{"formula": "LaAl₀.₇₅Sc₀.₂₅O₃–AgTa₀.₅Sb₀.₅O₃ heterointerface on BaTiO₃(001)", "xc": "an ML model of a dielectric-dependent hybrid+SOC", "remark": "this method failed a lab check", "CBM of AgTa₀.₅Sb₀.₅O₃ relative to LaAl₀.₇₅Sc₀.₂₅O₃ [eV]": -1.9}